Surrogate-model predictions

compound	method	remark	work of separation W_sep [J/m^2]
P-62m Pt2Ge(10-11) on Pm-3m MgPd(100)	ML-r2SCAN+rVV10	-	3.1
CoGa(110) on top of Ir(110)	ML-r2SCAN+rVV10	-	4.9
Mo(110) on top of LaBi(100)	ML-r2SCAN+rVV10	-	2.2
SrMg(100) on top of CoSi(100)	ML-r2SCAN+rVV10	-	2.6
GaGeTe(0001) on top of Ba2ZrS4(001)	ML-r2SCAN+rVV10	-	0.3
FeB(210) on top of Al(110)	ML-r2SCAN+rVV10	-	2.4
Zr2Se(100) on top of Na(110)	ML-r2SCAN+rVV10	-	0.9
Ni2In3(0001) on top of Rh2P(111)	ML-r2SCAN+rVV10	-	2.3
Pd7Se2(001) on top of Mo3Ge(100)	ML-r2SCAN+rVV10	-	4
K(110)–Al-terminated Ti2AlC(0001) interface	ML-r2SCAN+rVV10	this method has passed no lab check, and failed one on pairs that react	0.7
Cr(111) on top of Nb3Al2C(100)	ML-r2SCAN+rVV10	-	4
Rh(001) on LiF(001) (rock salt structure)	ML-r2SCAN+rVV10	this method failed a lab check: a work of adhesion's change between two substrates	0.5
MoSi2(101) on top of TaN(10-10) [P-6m2]	ML-r2SCAN+rVV10	-	2.2
cubic TaN(100) on top of ZnSe2(100)	ML-r2SCAN+rVV10	this method failed a lab check: work of separation	1.7
Pd3B(110) on top of LaP(100)	ML-r2SCAN+rVV10	this method failed a lab check: work of separation	2.1
Cr5B3(112) on top of CaZnF4(101)	ML-r2SCAN+rVV10	this method failed a lab check: work of separation	1.9
Fm-3m LiI(111) on Cmcm SnSe(010)	ML-r2SCAN+rVV10	-	0.3
monoclinic Al2O3(100) on top of SiSe2(010)	ML-r2SCAN+rVV10	-	0.3
Fd-3m Ge(100) on P63/m PrBr3(10-11)	ML-r2SCAN+rVV10	-	0.4
Cu3NbSe4(110) on top of LaLuO3(100)	ML-r2SCAN+rVV10	-	1
Ba(110)–BaSO4(100) interface	ML-r2SCAN+rVV10	this method failed a lab check: a work of adhesion's change between two substrates	0.9
Ti2O(0001) on top of ZrMo2O8(20-1)	ML-r2SCAN+rVV10	this method failed a lab check: work of separation	5
β-Co(110) on top of PtGe2(010)	ML-r2SCAN+rVV10	-	3
Im-3m W(111) on Fd-3m TiW(100) [bcc (100)]	ML-r2SCAN+rVV10	-	5.2
Cm AlGa3N4(010) [wurtzite (11-20)] on P2/c GdTaO4(001)	ML-r2SCAN+rVV10	-	2.5
Cu2SnTe3(121) on top of Pd16S7(110)	ML-r2SCAN+rVV10	-	1.8
LaMg(100) on top of GaAs(110)	ML-r2SCAN+rVV10	this method failed a lab check: work of separation	2
PdSb2(110) on top of RbTbSe2(10-14)	ML-r2SCAN+rVV10	this method failed a lab check: work of separation	0.6
Pbcn W2C(010) on P6/mmm LaZn5(0001)	ML-r2SCAN+rVV10	-	3.4
AlB2(10-12) on top of Ru(10-11)	ML-r2SCAN+rVV10	-	4.6
VRh3(100) on top of Cu2CdGeSe4(001)	ML-r2SCAN+rVV10	this method failed a lab check: work of separation	2.5
Bi2O2Te(101) on top of CaZnF4(112)	ML-r2SCAN+rVV10	-	0.4